All values below are estimates from a machine-learned model of what the named method would give, not calculations or measurements. Some random noise has been added.

For the complex binding energy (sum of the two neutral formation energies minus that of the neutral pair) for Mo occupying one Sn site paired with one F atom in an interstitial position at nearest-neighbour distance in SnO2, the surrogate HSE06 value is about 2.18 eV.
Within the surrogate HSE06 approximation, the neutral-pair binding energy for an interstitial Mn atom paired with substitutional F on the O site at nearest-neighbour distance in HfSiO4 (I41/amd) takes the value about -0.36 eV.
This section concerns the C_i defect immediately neighbouring the C-on-O substitution in HfZrO4 (Pc), whose pair binding energy (energy of the isolated neutral defects minus that of the neutral pair) in surrogate HSE06 is 3.2 eV.
The surrogate HSE06 prediction for the binding energy (energy released when two neutral defects form a neutral pair) of the nearest-neighbour configuration of interstitial vanadium and Be at a site normally held by W in bulk 2H-WS2 is 4.3 eV.
For a defect pair in SiC (P63mc) with P at a site normally held by C next to an extra C atom between lattice sites, the binding energy (neutral pair relative to its separate neutral parts, positive if bound) at the surrogate HSE06 level of theory is 2.1 eV.
Checked the surrogate HSE06 pair dissociation energy (energy needed to split the neutral pair into isolated neutral defects) for the In monovacancy in InP after capturing the Pd_i defect and got 3.1 eV.
We report the surrogate HSE06 binding energy (cost of moving the two defects far apart, all species neutral) for the W_i defect adjacent to a single Te atom replacing O in HfO2 (Pca21) as 0.4 eV.
Surrogate HSE06 defect-pair binding energy for one C atom in place of a host As atom adjacent to Al at a site normally held by B in BAs (F-43m) (remark: all defects neutral): 1.47 eV.
For bulk 2H-WSe2 containing a single Se vacancy and one Ru atom in an interstitial position as nearest neighbours (remark: all defects neutral), we find the surrogate HSE06 binding energy to be 2.5 eV.
Surrogate HSE06 puts the defect-defect binding energy for a single N interstitial and the Zn-on-Hf substitution side by side in HfSiO4 (I41/amd) (remark: all defects neutral) at 2.73 eV.
For the 1NN complex of P on the La sublattice with the O monovacancy in La2O3 (P-3m1) (remark: all defects neutral), the surrogate HSE06 pairwise binding energy is 0.83 eV.
Our surrogate HSE06 estimate of the defect binding energy (pair and separate parts all uncharged, positive means bound) for a single Nb interstitial directly beside Ge at a site normally held by Ga in GaAs (F-43m) is 0.1 eV.
Estimated pair binding energy (neutral charge states, negative if unbound) for an extra Ag atom between lattice sites immediately neighbouring Bi substituting for S in ZnS (F-43m) (surrogate HSE06): 3.3 eV.
Based on surrogate HSE06, the binding energy (drop in energy from two distant neutral defects to one neutral pair) for the Au_i defect directly beside the Au interstitial in anatase TiO2 is estimated at 0.00 eV.
We consider the Pt interstitial in the first coordination shell of a single P atom replacing O in α-Al2O3, for which the surrogate HSE06 defect-pair binding energy (all species neutral, positive for attraction) is 6.73 eV.
According to surrogate HSE06, the neutral complex binding energy for substitutional Ca on the Zn site as a nearest neighbour of the P-on-S substitution in zinc-blende ZnS equals 0.6 eV.
The predicted pairing energy (isolated neutral defects minus neutral pair, positive if bound) for a defect pair in zinc-blende GaAs with the Li-on-Ga substitution next to an extra Na atom between lattice sites, using surrogate HSE06, is 2.0 eV.
